Estimates for ideal, clean interfaces

Calculations on the YMg (100)/monoclinic MoO2 (10-1) interface with estimated r2SCAN+rVV10 yield an ideal work of separation (W_sep) of 3.43 J/m2.

With estimated r2SCAN+rVV10, we obtain for Pnma Pt2Ge3(100) on Im-3m Na(100) an ideal work of separation (W_sep) of 1.39 J/m2.

With estimated r2SCAN+rVV10, we obtain for the LaRh2 (110)/ThTe (110) interface an ideal work of separation (W_sep) of 3.2 J/m2.

Calculations on the FeNi (101)/Nb5N6 (0001) interface with estimated r2SCAN+rVV10 yield an ideal work of separation (W_sep) of 2.27 J/m2.